# Output of a DFT surrogate for possibly hypothetical materials (not first-principles results)

We ran ML-r2SCAN on Sr₂Te₈As₇Ir₇Pt (No. 198) and found that its static dielectric constant κ is 30.9.

We ran ML-r²SCAN+rVV10 on MAX-phase V₂GaC (0001)/rhombohedral Bi₂Te₃ (0001) (remark: this method failed a lab check) and found that its work of interfacial separation is 2.31 J/m2.

When Cs₂AuH₂ (No. 128) is calculated with ML-PBEsol+SOC, the bulk resistivity at room temperature is 47 μΩ·cm.

When TiMn₃ (No. 194) is calculated with ML-r2SCAN, the formation enthalpy is -0.04 eV/atom.

When Sc₃Fe₂Sb₂As₃O₂₀ (No. 88) is calculated with ML-r²SCAN+U, the formation enthalpy is -2.18 eV/atom.

When cubic MgPd (111) on top of paraelectric BaAl₂O₄ (0001) is calculated with ML-r²SCAN+rVV10 with HSE06 band edges (remark: this method failed a lab check), the n-type barrier height is 1.23 eV.

When the interface of InₓGa₁₋ₓP (x = 0.1875) with Al₀.₅Ga₀.₅As₀.₆₈₇₅P₀.₃₁₂₅ on a (001) AlP substrate is calculated with ML-HSE06+SOC (remark: this method failed a lab check), the conduction band lineup (second layer measured from the first layer) is -0.22 eV.

When NbGa3 on c-BN(001) is calculated with ML-r²SCAN with HSE06 band edges (remark: this method failed a lab check), the n-type barrier height is 3.10 eV.

We ran ML-r2SCAN on Pr3TbO6 (R-3) (remark: without LO-TO splitting) and found that its ω_max(Γ) is 574 cm-1.

When the interface between CuPd (110) and LaScO₃ (100) is calculated with ML-r²SCAN+rVV10 (remark: this method failed a lab check), the work of separation (WoS) is 1.42 J/m2.

When orthorhombic Ag₃Sn (001)/cubic Cu₃TaSe₄ (100) is calculated with ML-r²SCAN+rVV10 (remark: this method failed a lab check), the work of interfacial separation is 0.78 J/m2.

When tantalum orthoborate (TaBO₄) (No. 146) is calculated with ML-r2SCAN, the predicted electronic band gap is 4.71 eV.

When W_Ta in Sr₂CoTaO₆ (No. 225) is calculated with ML-r²SCAN with HSE06 band edges (remark: further charges may be stable), the transition level ε(+/0) measured from the VBM is 3.19 eV.

We ran ML-r²SCANh on CuFe₂SnN₄ (No. 7) and found that its high-frequency dielectric constant is 10.5.

We ran ML-r2SCAN on AgSb₈Te₁₂O₂ (No. 123) and found that its K0 is 36.6 GPa.

We ran ML-r²SCAN+U and HSE06 on PdRe₂O₈ (No. 20) and found that its static dielectric constant κ is 4.79.

When a dilute P impurity in elemental gallium (Ga) (No. 139) is calculated with ML-r2SCAN, the solution energy referenced to the solute's elemental chemical potential is 0.69 eV.

We ran ML-r2SCAN on Zr₃Zn₃Ga (No. 65) and found that its plasma frequency ωp is 3.09 eV.

We ran ML-r²SCAN with HSE06 band edges on Te_As in nowackiite (Cu₆Zn₃As₄S₁₂) (remark: further charges may be stable) and found that its transition level ε(+/0) measured from the VBM is 0.56 eV.

When the (110) surface of Li3YI6 (C2) (from the bulk band edges) is calculated with ML-HSE06, the ionization energy is 6.99 eV.

When bilayer NaNH3Br is calculated with ML-r²SCAN+rVV10 (remark: this method failed a lab check), the interlayer separation energy is 0.310 J/m2.

When CsNaSeF6 (P312) is calculated with ML-r2SCAN, the valence-band hole effective mass is 23.6 m₀.

We ran ML-r²SCAN+rVV10 on monoclinic SrAl₄O₇ (110)/orthorhombic Al₄CO₄ (110) (remark: this method failed a lab check) and found that its work of interfacial separation is 2.01 J/m2.

When a dilute Ba impurity in technetium (Tc) (No. 225) is calculated with ML-r2SCAN, the solution energy referenced to the solute's elemental chemical potential is 5.52 eV.

When the DyPdAs(100) surface (No. 62) is calculated with ML-r2SCAN, the specific surface energy is 1.43 J/m2.

We ran ML-r²SCAN with HSE06 band edges on Cr₃Ge/BeTe (001) (remark: this method failed a lab check) and found that its n-type barrier height is 2.02 eV.

When the Zn₄P₆N₁₂S(110) surface (No. 217) (from the bulk band edges) is calculated with ML-r2SCAN, the ionization energy is 7.36 eV.

When GaAs/AlAs0.4375P0.5625 on In0.25Ga0.75As(001) is calculated with ML-HSE06+SOC (remark: this method failed a lab check), the conduction band lineup (second layer measured from the first layer) is -0.03 eV.

We ran ML-HSE06+D3 on Cs₁₀P₂S₃ (No. 123) and found that its predicted electronic band gap is 0.79 eV.

When an amorphous Si₀.₆Hf₀.₄O₁.₇₁N₀.₁₉ gate dielectric on GaN is calculated with ML-r²SCAN with hybrid band edges (remark: a learned potential made the glass; this method failed a lab check), the conduction-edge offset (insulator relative to the semiconductor) is 2.93 eV.

We ran ML-HSE06 on TlBi₂₃Al₈O₄₈ (No. 1) and found that its predicted electronic band gap is 3.20 eV.

We ran ML-r2SCAN on Y₆Sc₃ZnCd₂O₃ (No. 123) and found that its shear modulus of elasticity is 54 GPa.